CoFeF5 [C2/c], (10-2) surface, from the bulk band edges by ML-HSE06 hybrid DFT -> ionization potential (IP) 8.30 eV
Ac2MgSiN4 [P21/m], (10-3) surface, from the bulk band edges by ML-HSE06 hybrid DFT -> ionization potential (IP) 3.55 eV
SrBi2F8 [C2/m], (11-1) surface, from the bulk band edges by ML-HSE06 hybrid DFT -> ionization potential (IP) 7.95 eV
Na₃Ca₂NpS₆(131) surface [C2/m, no. 12], from the bulk band edges by ML-r2SCAN meta-GGA -> ionization potential (IP) 4.87 eV
calcium chromate(VI) [Pnma, no. 62], (010) facet, from the bulk band edges by ML-r2SCAN meta-GGA -> ionization potential (IP) 8.00 eV
magnesium bismuthate(0001) surface [P3̄1m, no. 162], from the bulk band edges by ML-HSE06 hybrid DFT -> ionization potential (IP) 9.29 eV
silver tetrathioarsenate(100) surface [Pmn2₁, no. 31], from the bulk band edges by ML-r2SCAN meta-GGA -> ionization potential (IP) 5.77 eV
K₃Li₂PtF₉(0001) surface [P3̄m1, no. 164], from the bulk band edges by ML-HSE06 hybrid DFT -> ionization potential (IP) 7.08 eV
Rb₂Ge₂S₅(111̄) surface [C2/c, no. 15], from the bulk band edges by ML-HSE06 hybrid DFT -> ionization potential (IP) 5.77 eV
InGeSe3 [P-31m], (0001) surface, from the bulk band edges by ML-r²SCAN+rVV10 -> ionization potential (IP) 6.03 eV
SrMn2RhF10 [C2/c], (31-1) surface, from the bulk band edges by ML-r2SCAN meta-GGA -> ionization potential (IP) 6.47 eV
BiMg₂ScO₆(101̄4) surface [R3, no. 146], from the bulk band edges by ML-r²SCAN+U -> ionization potential (IP) 7.47 eV
Ca₂NpVO₆(011) surface [P2₁/c, no. 14], from the bulk band edges by ML-HSE06 hybrid DFT -> ionization potential (IP) 3.87 eV
ZrO(NO₂)₂(101̄) surface [P2₁/m, no. 11], from the bulk band edges by ML-HSE06 hybrid DFT -> ionization potential (IP) 8.01 eV
potassium hexabromotellurate(IV) [P4/mnc, no. 128], (101) facet, from the bulk band edges by ML-r²SCAN+rVV10 -> ionization potential (IP) 6.40 eV
CsTm(SeO₃)Cl₂(011) surface [P2₁/c, no. 14], from the bulk band edges by ML-r2SCAN meta-GGA (remark: 4f levels left out) -> ionization potential (IP) 7.34 eV
SrWO4 [I41/a], (110) surface, from the bulk band edges by ML-HSE06 hybrid DFT -> ionization potential (IP) 8.38 eV
Ba2Bi2O2Se3 [C2/m], (001) surface, from the bulk band edges by ML-r²SCAN+rVV10 -> ionization potential (IP) 5.04 eV
Sr₂Ca₂Nb₂O₉(010) surface [P1, no. 1], from the bulk band edges by ML-r2SCAN meta-GGA -> ionization potential (IP) 6.44 eV
U₃PaBr₄Cl₁₂(102̄) surface [P1̄, no. 2], from the bulk band edges by ML-r²SCAN+rVV10 -> ionization potential (IP) 5.86 eV
double perovskite Ca₂NiWO₆(100) surface, from the bulk band edges by ML-r²SCAN+U -> ionization potential (IP) 6.70 eV
Mg2SnGeP4 [Pmn21], (110) surface, from the bulk band edges by ML-r2SCAN meta-GGA -> ionization potential (IP) 5.19 eV
CaSnSe₂O₇(101) surface [P1̄, no. 2], from the bulk band edges by ML-r2SCAN meta-GGA -> ionization potential (IP) 6.96 eV
K₄CuAgBi₂(131) surface [C2/m, no. 12], from the bulk band edges by ML-r2SCAN meta-GGA -> ionization potential (IP) 2.95 eV